Rough figures, taken from calculations and perturbed at random

formula	space group	system	theory	remark	result
fcc Au	-	substitutional Ag on the Au sublattice diffusing with a Au vacancy	approximate r2SCAN	-	activation energy for migration (in all three dimensions) 0.28 eV
zinc-blende ZnTe	-	interstitial La atom [+3]	approximate HSE06	The r2SCAN search in the smaller supercell gave a path whose top lies 0.3 eV above this path's highest saddle in that same cell	activation energy for migration (in all three dimensions) 0.87 eV
La2O3	P-3m1	Cu interstitial in the +1 charge state, hexagonal	approximate r2SCAN	-	diffusion barrier (within the (0 0 1) plane) 0.09 eV
ZrO2	P21/c	vacancy-assisted C on O sites (with V_O), q = 0, monoclinic	approximate HSE06	-	migration energy (along [0 1 0]) 2.67 eV
HfZrO4	-	interstitial In atoms [+1], ordered ferroelectric	approximate HSE06	-	migration enthalpy (along [1 0 0]) 1.39 eV
SnO2	P42/mnm	F_O–V_O complex, q = +1, rutile	approximate HSE06	The lowest form has the vacancy as far from the guest as the definition allows, so they may repel, and be kept together only by the definition; In r2SCAN, at the highest saddle, a mostly filled level lies 0.13 eV above the host's conduction edge, so with that method's gap the defect may not hold this charge there	migration barrier (in all three dimensions) 3.1 eV
GaAs	-	interstitial Zr atom, q = +2, zinc-blende, unpaired electrons: 2	approximate r2SCAN	The search reached its limit of time before it had tried every likely hop, so a lower path is likelier than usual; If the spin changes on the way, to 0 unpaired electrons, the barrier in r2SCAN could be as low as 1.20 eV; If the spin changes on the way, to 0 unpaired electrons, the barrier in HSE06 could be as low as 1.32 eV	long-range migration barrier (in all three dimensions) 1.74 eV
diamond	-	B on the C site paired with a C vacancy in charge state -2, unpaired electrons: 1	approximate r2SCAN	-	activation energy for migration (in all three dimensions) 3.41 eV
rhombohedral LiTaO3	-	Na in interstitial configuration carrying total charge +1	approximate HSE06	-	hopping barrier for long-range diffusion (in all three dimensions) 2.54 eV
In2O3	Ia-3	calcium migration by the vacancy mechanism, bixbyite, on In's site, paired with a vacancy of In, charge -4	approximate r2SCAN	The guest and the vacancy have formal charges of one sign, so they may repel, and be kept together only by the definition	migration barrier (in all three dimensions) 2.05 eV
rhombohedral YOF	-	Pt_i carrying total charge +2	approximate r2SCAN	In r2SCAN the search met a form with two or more host atoms on other elements' sites, 2.5 eV under the path's top; The r2SCAN search in 96 sites also met a path whose top is at only about 2.0 eV	migration barrier (within the (0 0 1) plane) 2.96 eV
fcc Ni	-	diffusing B interstitials	approximate r2SCAN	-	rate-limiting migration barrier (in all three dimensions) 1.42 eV
GeO2	P3121	C migration by the interstitial mechanism, α-quartz, charge +4	approximate r2SCAN	r2SCAN's barrier changed by +0.40 eV from the smaller supercell to the larger, so it may not be converged in the cell's size; In r2SCAN a form with the displaced host atom further from the guest, or the host further rearranged, lies up to 0.3 eV below the lowest compact form	rate-limiting migration barrier (in all three dimensions) 1.53 eV
SiC	P63mc	Sb_Si with a neighbouring V_Si [-2], 4H, unpaired electrons: 1	approximate r2SCAN	-	energy barrier for diffusion (excluding formation) (at least along [1 2 0]) 2.86 eV
polar orthorhombic HfO2	-	Sc_Hf-V_Hf pair with charge -5	approximate r2SCAN	The guest and the vacancy have formal charges of one sign, so they may repel, and be kept together only by the definition; The r2SCAN search in 96 sites also met a path whose top is at only about 2.2 eV	long-range migration barrier (along [0 0 1]) 2.55 eV
Nb	Im-3m	vacancy-mediated Ge diffusion, bcc, on Nb's site, paired with a vacancy of Nb	approximate r2SCAN	-	migration barrier (in all three dimensions) 1.32 eV